A fitted model's guesses for materials that may not exist.

KNi(SO4)F [Pna21] was studied in ML-HSE06 hybrid DFT, where its estimated band gap Eg equals 5.79 eV.